{"formula": "Sr2GaReO6", "sg": "#215", "xc": "ML-r2SCAN+U", "estimated least direct gap slope with log volume [eV]": 0.14}
{"formula": "Ba2Mg2As3", "sg": "#45", "xc": "ML-DFT (r2SCAN)", "estimated least direct gap slope with log volume [eV]": 0.19}
{"formula": "RbDy2Na3S5", "sg": "#63", "xc": "ML-r2SCAN+rVV10", "remark": "4f levels left out", "estimated least direct gap slope with log volume [eV]": 1.73}
{"formula": "Ce2NHCl2", "sg": "#72", "xc": "ML-DFT (r2SCAN)", "estimated least direct gap slope with log volume [eV]": 3.11}
{"formula": "Lu3In9Te2H20", "sg": "#4", "xc": "ML-r2SCAN+rVV10", "estimated least direct gap slope with log volume [eV]": 1.72}
{"formula": "RbDy(SiO3)2", "sg": "C2/c", "xc": "ML-DFT (r2SCAN)", "remark": "4f levels left out", "estimated least direct gap slope with log volume [eV]": -5.80}
{"formula": "Ag8Bi7VF32", "sg": "#25", "xc": "ML-DFT (r2SCAN)", "estimated least direct gap slope with log volume [eV]": 1.27}
{"formula": "Sr2O3", "sg": "#148", "xc": "ML-DFT (r2SCAN)", "estimated least direct gap slope with log volume [eV]": -1.73}
{"formula": "Na7Ta(SO4)6", "sg": "R-3", "xc": "ML-DFT (r2SCAN)", "estimated least direct gap slope with log volume [eV]": -0.37}
{"formula": "SnCdTe3", "sg": "#62", "xc": "ML-DFT (r2SCAN)", "estimated least direct gap slope with log volume [eV]": 1.31}
{"formula": "SrNiCr2O8", "sg": "#64", "xc": "ML-r2SCAN+U", "estimated least direct gap slope with log volume [eV]": 1.76}
{"formula": "Ca2Ta2O7", "sg": "#12", "xc": "ML-DFT (r2SCAN)", "estimated least direct gap slope with log volume [eV]": -1.45}
{"formula": "Mg3InV16O36", "sg": "#79", "xc": "ML-r2SCAN+U", "estimated least direct gap slope with log volume [eV]": 0.98}
{"formula": "CaGaZnF6", "sg": "#15", "xc": "ML-DFT (r2SCAN)", "estimated least direct gap slope with log volume [eV]": -1.18}
{"formula": "BaY2S4", "sg": "#62", "xc": "ML-r2SCAN+rVV10", "estimated least direct gap slope with log volume [eV]": 2.50}
{"formula": "Ni2PdF8", "sg": "P-1", "xc": "ML-DFT (r2SCAN)", "estimated least direct gap slope with log volume [eV]": 0.10}
{"formula": "Cd2Sr2As2O", "sg": "#58", "xc": "ML-r2SCAN+rVV10", "estimated least direct gap slope with log volume [eV]": -2.07}
{"formula": "Rb2LiLuCl6", "sg": "#225", "xc": "ML-r2SCAN+rVV10", "estimated least direct gap slope with log volume [eV]": 0.76}
{"formula": "Sr2GeF8", "sg": "#12", "xc": "ML-DFT (r2SCAN)", "estimated least direct gap slope with log volume [eV]": -2.90}
{"formula": "CsK2CuGe4", "sg": "Pnma", "xc": "ML-DFT (r2SCAN)", "estimated least direct gap slope with log volume [eV]": 0.25}
{"formula": "Tl2SiS3", "sg": "#2", "xc": "ML-r2SCAN+rVV10", "estimated least direct gap slope with log volume [eV]": 2.29}
{"formula": "Sr3CaAl2CuO8", "sg": "#62", "xc": "ML-DFT (r2SCAN)", "estimated least direct gap slope with log volume [eV]": -0.28}
{"formula": "RbBaN", "sg": "P-6m2", "xc": "ML-r2SCAN+rVV10", "estimated least direct gap slope with log volume [eV]": -1.29}
{"formula": "Sr2Mg3Sn10W5O40", "sg": "#5", "xc": "ML-DFT (r2SCAN)", "estimated least direct gap slope with log volume [eV]": -3.03}
{"formula": "NaSiO(OH)3", "sg": "#173", "xc": "ML-r2SCAN+rVV10", "estimated least direct gap slope with log volume [eV]": -3.59}
{"formula": "Na25Bi3O18", "sg": "P-3", "xc": "ML-DFT (r2SCAN)", "estimated least direct gap slope with log volume [eV]": -1.76}
{"formula": "Ge2GaIrO6", "sg": "#12", "xc": "ML-DFT (r2SCAN)", "estimated least direct gap slope with log volume [eV]": -3.72}
{"formula": "Cu3PdNF8", "sg": "#11", "xc": "ML-DFT (r2SCAN)", "estimated least direct gap slope with log volume [eV]": 0.56}
{"formula": "AgZrPSe5", "sg": "#2", "xc": "ML-r2SCAN+rVV10", "estimated least direct gap slope with log volume [eV]": 1.44}
{"formula": "HgSb2Te4", "sg": "#166", "xc": "ML-r2SCAN+rVV10", "estimated least direct gap slope with log volume [eV]": 4.35}
{"formula": "K2ZnGeS4", "sg": "#121", "xc": "ML-DFT (r2SCAN)", "estimated least direct gap slope with log volume [eV]": -0.42}
{"formula": "C2H20CdLi2N6O22P6", "sg": "P-1", "xc": "ML-r2SCAN+rVV10", "estimated least direct gap slope with log volume [eV]": -2.67}